Compound & Space group & System & Theory & Remark & E(0/+1) - E$_{VBM}$ [eV] \\
\hline
Mg3ZnO4 & P-43m & Al on Mg's site & ML-HSE06 & further charges may be stable & 4.4 \\